Calculated results with some random noise added

baddeleyite-type hafnium(IV) oxide, O-site S complexed with Hf-site W (SO–WHf)
functional: approximate HSE06 hybrid DFT
remark: some electrons of S_O–W_Hf(-4) may be the host's own; some electrons of W_Hf(-3) may be the host's own; a level of S_O–W_Hf may be missing
binding energy (S_{O}⁻ + W_{Hf}³⁻ -> (S_{O}-W_{Hf})⁴⁻, energy cost of separating the pair): 1.54 eV

wurtzite GaN in P63mc, Ge on Ga's site next to Sc on Ga's site
functional: approximate HSE06 hybrid DFT
binding energy (Ge_{Ga}⁺ + Sc_{Ga}⁰ -> (Ge_{Ga}-Sc_{Ga})⁺, energy cost of separating the pair): 0.49 eV

alpha-aluminum(III) oxide in R3̄c, rhombohedral, Al-site C complexed with interstitial H (C_{Al}–Hᵢ)
functional: approximate HSE06 hybrid DFT
remark: C_Al–H_i(-2) has rearranged away from the named sites
binding energy (C_{Al}⁻ + Hᵢ⁻ -> (C_{Al}-Hᵢ)²⁻, energy cost of separating the pair): 3.65 eV

beta-carborundum, C-on-Si antisite complexed with C-site O (CSi–OC)
functional: approximate HSE06 hybrid DFT
binding energy (EF = Ev + Eg/2, energy cost of separating the pair): 1.86 eV